| crystal | symmetry | functional | result |
|---|---|---|---|
| Mn2Zn5Fe5Ag2Pd2 | I4/mmm, no. 139 | ML-DFT (r2SCAN) | predicted band gap 0.00 eV |
| Zr7SeO16 | Cm, no. 8 | ML-DFT-PBEsol | formation energy -3.13 eV/atom |